Estimates from a network trained on simulations for real and hypothetical materials.

Crystal & Space group & Functional & Remark & Result \\
\hline
Cd₂SnGeP₄ & No. 82 & ML-r2SCANh & without LO-TO splitting & highest optical phonon frequency at Γ 373 cm^-1 \\
monoclinic Fe₂(SO₄)₃ & - & ML-r2SCAN+U and HSE06 & - & static k value 8.9 \\
copper diselenide/aluminum nitride (0001) metal-semiconductor junction & - & ML-r2SCAN with HSE06 band edges & this method failed a lab check & n-type barrier height 2.30 eV \\
MnFeIn₂O₆ & No. 157 & ML-r2SCAN+U & - & K0 180 GPa \\